A fitted model's guesses for materials that may not exist

crystal & space group & functional & estimated band gap [eV] \\
\hline
Cs$_2$Te$_2$S & Pnma & ML-r²SCAN+rVV10 & 1.21 \\